| Crystal | Method | Remark | Hole barrier from the first layer into the second [eV] |
|---|---|---|---|
| LaAl0.25Sc0.75O3/Ba0.5Ca0.5Zr0.25Hf0.75O3 on PbTiO3(001) | an ML model of a dielectric-dependent hybrid + SOC | this method failed a lab check | 0.58 |
| junction between InAs and AlAsP (P fraction 0.25), pseudomorphic on InAs(001) | ML-HSE06 + SOC | this method failed a lab check | 0.21 |